Machine-learning estimates, not calculations

ML-estimated hybrid DFT (HSE06) gives a nearest-neighbor Y_Ga–Si_N pair in wurtzite gallium(III) nitride [P6_3mc] a binding energy (positive if they attract) (Si_N(0) + Y_Ga(0) → Si_N–Y_Ga(0)) of -0.05 eV. ML-estimated hybrid DFT (HSE06) predicts that a nearest-neighbor Na_i–W_Zr pair in m-zirconium dioxide has a binding energy (positive if they attract) (Fermi level at the conduction band's bottom) of 0.54 eV. ML-predicted hybrid DFT (HSE06) predicts that a nearest-neighbor Ni_i–Zn_Mo pair in molybdenite (molybdenum disulphide) [P6_3/mmc] has a binding energy (positive if they attract) (Zn_Mo(-2) + Ni_i(0) → Zn_Mo–Ni_i(-2)) of 1.28 eV. estimated hybrid DFT (HSE06) predicts that interstitial Cu next to interstitial Na in CuAu-I ordered InGaAs2 [P-4m2] (an ordered alloy) has a binding energy (positive if they attract) (Cu_i(+1) + Na_i(+1) → Cu_i–Na_i(+2)) of -0.18 eV. estimated hybrid DFT (HSE06) gives a nearest-neighbor Si_B–Hf_B pair in h-boron nitride [P6_3/mmc] a binding energy (positive if they attract) (Fermi level at mid-gap) of -0.13 eV. ML-estimated hybrid DFT (HSE06) gives a substitutional Mn impurity at the Y site paired with a substitutional Ga impurity at the Y site in cubic yttrium sesquioxide a binding energy (positive if they attract) (Ga_Y(0) + Mn_Y(0) → Ga_Y–Mn_Y(0)) of 0.41 eV. ML-hybrid DFT (HSE06) predicts that C on Ga's site next to Zn on Ga's site in beta-Ga2O3 [C2/m] has a binding energy (positive if they attract) (Fermi level at the conduction band's bottom) of 0.74 eV. estimated hybrid DFT (HSE06) gives a nearest-neighbor Ca_Hf–C_O pair in polar orthorhombic hafnia [Pca2_1] a binding energy (positive if they attract) (between neutral defects) of 5.06 eV. ML-predicted hybrid DFT (HSE06) gives F on C's site next to interstitial C in 4H-SiC [P63mc] a binding energy (positive if they attract) (F_C(+1) + C_i(+1) → F_C–C_i(+2)) of 2.88 eV. estimated hybrid DFT (HSE06) predicts that B on In's site next to interstitial F in zinc-blende InP [F-43m] has a binding energy (positive if they attract) (B_In(0) + F_i(-1) → B_In–F_i(-1)) of 0.1 eV. ML-hybrid DFT (HSE06) predicts that P on O's site next to interstitial K in HfSiO4 [I41/amd] has a binding energy (positive if they attract) (P_O(0) + K_i(+1) → P_O–K_i(+1)) of 0.44 eV. ML-predicted hybrid DFT (HSE06) predicts that a nearest-neighbor S_P–Cl_P pair in 3C-gallium(III) phosphide has a binding energy (positive if they attract) (Cl_P(+2) + S_P(+1) → Cl_P–S_P(+3)) of -0.6 eV. ML-estimated hybrid DFT (HSE06) predicts that a nearest-neighbor H_i–Lu_C pair in diamond (carbon) has a binding energy (positive if they attract) (Lu_C(0) + H_i(0) → Lu_C–H_i(0)) of 3.14 eV. ML-predicted hybrid DFT (HSE06) gives a nearest-neighbor Cr_i–Co_i pair in fluorite calcium fluoride a binding energy (positive if they attract) (Co_i(+1) + Cr_i(0) → Co_i–Cr_i(+1)) of 0.65 eV. ML-hybrid DFT (HSE06) gives a nearest-neighbor Cu_i–Cu_i pair in diamond cubic silicon a binding energy (positive if they attract) (Cu_i(+1) + Cu_i(+1) → Cu_i–Cu_i(+2)) of -0.21 eV. estimated hybrid DFT (HSE06) gives Ca on Zn's site next to Mo on Zn's site in ZnTe [F-43m] a binding energy (positive if they attract) (between neutral defects) of 0.11 eV. ML-predicted hybrid DFT (HSE06) predicts that P on Si's site next to Zr on Si's site in β-Si3N4 [P63/m] has a binding energy (positive if they attract) (between neutral defects) of 1.32 eV. estimated hybrid DFT (HSE06) gives Se on S's site next to Si on W's site in 2H-WS2 [P63/mmc] a binding energy (positive if they attract) (Se_S(0) + Si_W(-1) → Se_S–Si_W(-1)) of -0.02 eV. ML-hybrid DFT (HSE06) predicts that Ag on Cu's site next to W on Cu's site in Cu2O [Pn-3m] has a binding energy (positive if they attract) (Ag_Cu(0) + W_Cu(0) → Ag_Cu–W_Cu(0)) of 0.11 eV. ML-estimated hybrid DFT (HSE06) gives a nearest-neighbor As_O–As_Al pair in theta-aluminum oxide a binding energy (positive if they attract) (between neutral defects) of 1.92 eV. ML-hybrid DFT (HSE06) predicts that a nearest-neighbor Ta_In–Cu_In pair in bixbyite indium(III) oxide has a binding energy (positive if they attract) (Cu_In(-2) + Ta_In(+2) → Cu_In–Ta_In(0)) of 1.76 eV. surrogate hybrid DFT (HSE06) predicts that a nearest-neighbor C_i–C_Ga pair in zinc-blende gallium antimonide has a binding energy (positive if they attract) (C_Ga(-1) + C_i(0) → C_Ga–C_i(-1)) of 2.11 eV. ML-estimated hybrid DFT (HSE06) gives a nearest-neighbor Na_Zn–Na_Zn pair in wurtzite zinc(II) oxide a binding energy (positive if they attract) (Na_Zn(-1) + Na_Zn(-1) → Na_Zn–Na_Zn(-2)) of -0.56 eV. ML-predicted hybrid DFT (HSE06) gives Ni on Ga's site next to interstitial Ga in zinc-blende GaAs [F-43m] a binding energy (positive if they attract) (Ni_Ga(-1) + Ga_i(+3) → Ni_Ga–Ga_i(+2)) of 1.32 eV. ML-hybrid DFT (HSE06) predicts that a nearest-neighbor H_i–As_Sn pair in α-stannous oxide has a binding energy (positive if they attract) (As_Sn(+1) + H_i(+1) → As_Sn–H_i(+2)) of 0.12 eV. ML-hybrid DFT (HSE06) predicts that Bi on Ge's site next to interstitial Fe in diamond-cubic Ge [Fd-3m] has a binding energy (positive if they attract) (between neutral defects) of 0.05 eV. surrogate hybrid DFT (HSE06) predicts that Ag on B's site next to Y on B's site in cubic BAs [F-43m] has a binding energy (positive if they attract) (Ag_B(0) + Y_B(0) → Ag_B–Y_B(0)) of 0.55 eV. ML-predicted hybrid DFT (HSE06) gives a nearest-neighbor Mg_In–Al_Ga pair in InGaZnO4 (IGZO) [P2/m] (an ordered alloy) a binding energy (positive if they attract) (Al_Ga(0) + Mg_In(0) → Al_Ga–Mg_In(0)) of -0.01 eV. ML-hybrid DFT (HSE06) predicts that a nearest-neighbor Na_Ti–F_O pair in rutile titania has a binding energy (positive if they attract) (F_O(+1) + Na_Ti(-1) + h⁺ → F_O–Na_Ti(+1)) of 0.56 eV. estimated hybrid DFT (HSE06) gives a nearest-neighbor Sn_Al–Mg_Al pair in 2H-aluminum nitride a binding energy (positive if they attract) (Mg_Al(-1) + Sn_Al(-1) → Mg_Al–Sn_Al(-2)) of -0.32 eV. surrogate hybrid DFT (HSE06) gives a nearest-neighbor Zn_Ge–Y_Ge pair in argutite (germania) a binding energy (positive if they attract) (Y_Ge(-1) + Zn_Ge(-2) → Y_Ge–Zn_Ge(-3)) of -0.72 eV. ML-hybrid DFT (HSE06) predicts that a nearest-neighbor Zr_Mg–Y_Mg pair in MgO (magnesia) [Fm-3m] has a binding energy (positive if they attract) (Fermi level at mid-gap) of -0.85 eV.